We used a machine-learned model to estimate what the named method would give for every value below; these are not calculations or measurements. Some random noise has been added.

We report the ML-r2SCAN+rVV10 relaxed interfacial work of separation for an interface holding 5.7 N atoms per square nanometre between Cr(110) and anti-CdI2-type Ta2C(01-11) (remark: this method has passed no lab check, and failed one on pairs that react) as 3.4 J/m2.
For an interface between Ru (hcp) and SiGe(001) containing one Sc atom in an interstitial position (remark: an idealized interface), we find the ML-r2SCAN segregation energy (final minus initial energy as the dopant leaves the semiconductor interior for the best interface site) to be about -1.85 eV.
Applied to a single F interstitial and a single Y atom replacing Sc side by side in Sc2O3 (Ia-3), ML-HSE06 gives the neutral complex binding energy as about 1.4 eV.
For the W-on-Ga substitution and interstitial Cl on neighbouring sites in zinc-blende GaSb, the pair binding energy (neutral charge states, negative if unbound) expected from ML-HSE06 is about 1.36 eV.
For a system consisting of the Ru interstitial and H substituting for O on neighbouring sites in In2O3 (Ia-3), the ML-HSE06 neutral-pair binding energy (positive when the pair is more stable than its separate neutral parts) is 1.1 eV.
ML-HSE06 puts the pairwise binding energy for the first-neighbour pair formed by the Se-on-C substitution and the Fe_i defect in C (Fd-3m) (remark: all defects neutral) at 1.5 eV.
The pairwise binding energy for Ge with interstitial Na sitting right next to the N interstitial (remark: all defects neutral), according to ML-HSE06, is 1.5 eV.
In ML-HSE06, the neutral-state binding energy associated with one Cr atom in place of a host In atom adjacent to substitutional Bi on the As site in InGaAs2 (P-4m2) is 0.0 eV.
For the nearest-neighbour pair of an extra N atom between lattice sites and the Ru_i defect in α-Al2O3, the binding energy (cost of moving the two defects far apart, all species neutral) expected from ML-HSE06 is 5.80 eV.
In ML-r2SCAN+rVV10, the work of separation (relaxed, with the impurity staying on whichever surface gives the lower energy) associated with ζ-Fe2N-type W2C(101) coated with RuAl(110), with F at an areal density of 11.8 nm^-2 at the boundary (remark: this method has passed no lab check, and failed one on pairs that react) is 0.89 J/m².
The ML-HSE06 functional places the defect-defect binding energy for the Mn_i defect paired with substitutional Sb on the Zn site at nearest-neighbour distance in ZnTe (remark: all defects neutral) at about 1.2 eV.
